Approximate values from a learned model for possibly hypothetical materials (not calculations)

ML-r²SCAN predicts that CeAu2Ge2 (C2/m) has a plasma frequency of 3.1 eV.